Estimates from a network trained on simulations for real and hypothetical materials (not calculations).

Calculations on tetragonal Hf24N29 [P4mm] with ML-r2SCAN yield a modulus of elasticity in shear of 146 GPa. With ML-r2SCAN, we obtain for orthorhombic Hg(NO3)I [Pnma] a modulus of elasticity in shear of 5.2 GPa. Calculations on ThZn4Au [I4/mmm] with ML-r2SCAN yield a modulus of elasticity in shear of 44.4 GPa. With ML-r2SCAN, we obtain for rhombohedral Nd3ErO6 [R-3] a modulus of elasticity in shear of 54 GPa. With ML-PBEsol, we obtain for Np2Rh3As [R-3m] a modulus of elasticity in shear of 62 GPa. With ML-r²SCAN+U+rVV10, we obtain for triclinic MgVSiO5 [P1] a modulus of elasticity in shear of 71 GPa. With ML-r²SCAN+U+rVV10, we obtain for trigonal MnGe2I6 [P-31m] a modulus of elasticity in shear of 10.5 GPa. Calculations on monoclinic ordered YHf0.5Zr0.5N2 [P2/m] with ML-r2SCAN yield a modulus of elasticity in shear of 159 GPa. Calculations on monoclinic Tm3Cu3Te7Pb5S4 [Pm] with ML-r²SCAN+rVV10 yield a modulus of elasticity in shear of 25.9 GPa. Calculations on monoclinic NaSrMn2(HAsO4)2(AsO4) [C2/c] with ML-r²SCAN+U yield a modulus of elasticity in shear of 37.2 GPa. With ML-r²SCAN+rVV10, we obtain for monoclinic SnVSb4 [C2/m] a modulus of elasticity in shear of 32.6 GPa. Calculations on cubic CsAg [Fm-3m] with ML-r2SCAN yield a modulus of elasticity in shear of 3.61 GPa. Calculations on rhombohedral Sr3Bi2Se6 [R-3m] with ML-r²SCAN+rVV10 yield a modulus of elasticity in shear of 23.0 GPa. Calculations on NaCrO(FeO4) [C2/c] with ML-r2SCAN yield a modulus of elasticity in shear of 31.8 GPa. Calculations on triclinic C14Li28Eu2N4O24 [P-1] with ML-r²SCAN+rVV10 yield a modulus of elasticity in shear of 28.8 GPa. Calculations on Zr15InGe16 [Cm] with ML-r2SCAN yield a modulus of elasticity in shear of 65 GPa.